Estimates from a network trained on simulations for known or invented materials (not simulated directly):

According to ML-HSE06 with spin–orbit coupling, the InAlAs (In fraction 0.9375)/InAlSb (In fraction 0.8125) heterojunction, pseudomorphic on GaSb(001) (remark: this method failed a lab check) has a valence band lineup (In$_{0.9375}$Al$_{0.0625}$As measured from In$_{0.8125}$Al$_{0.1875}$Sb) of -0.8 eV.
According to ML-HSE06 with spin–orbit coupling, the Ge/In$_{0.125}$Al$_{0.875}$As$_{0.8125}$Sb$_{0.1875}$ heterojunction, pseudomorphic on Zn$_{0.625}$Cd$_{0.375}$Se(001) (remark: this method failed a lab check) has a valence band lineup (Ge measured from In$_{0.125}$Al$_{0.875}$As$_{0.8125}$Sb$_{0.1875}$) of 0.9 eV.
At the ML-HSE06 with spin–orbit coupling level, the InGaAs (In fraction 0.9375)/InAlSb (In fraction 0.375) heterojunction, pseudomorphic on GaSb(110) (remark: this method failed a lab check) shows a valence band lineup (In$_{0.9375}$Ga$_{0.0625}$As measured from In$_{0.375}$Al$_{0.625}$Sb) of -0.5 eV.
According to ML-HSE06 with spin–orbit coupling, GaAs0.0625Sb0.9375/In0.75Al0.25As on GaSb(001) (remark: this method failed a lab check) has a valence band lineup (GaAs$_{0.0625}$Sb$_{0.9375}$ measured from In$_{0.75}$Al$_{0.25}$As) of 0.6 eV.
At the ML-HSE06 with spin–orbit coupling level, the AlGaSb (Al fraction 0.5625)/GaAsSb (Sb fraction 0.625) heterojunction, pseudomorphic on InAs(110) (remark: this method failed a lab check) shows a valence band lineup (Al$_{0.5625}$Ga$_{0.4375}$Sb measured from GaAs$_{0.375}$Sb$_{0.625}$) of -0.1 eV.
According to ML-HSE06 with spin–orbit coupling, the In$_{0.4375}$Al$_{0.0625}$Ga$_{0.5}$P/GaAsP (P fraction 0.125) heterojunction, pseudomorphic on AlAs$_{0.8125}$P$_{0.1875}$(110) (remark: this method failed a lab check) has a valence band lineup (In$_{0.4375}$Al$_{0.0625}$Ga$_{0.5}$P measured from GaAs$_{0.875}$P$_{0.125}$) of -0.5 eV.
According to ML-HSE06 with spin–orbit coupling, the Ge/InGaP (In fraction 0.9375) heterojunction, pseudomorphic on InAs$_{0.5}$P$_{0.5}$(110) (remark: this method failed a lab check) has a valence band lineup (Ge measured from In$_{0.9375}$Ga$_{0.0625}$P) of 1.0 eV.
According to ML-HSE06 with spin–orbit coupling, AlSb/Hg0.3125Cd0.6875Se on GaSb(110) (remark: this method failed a lab check) has a valence band lineup (AlSb measured from Hg$_{0.3125}$Cd$_{0.6875}$Se) of 0.9 eV.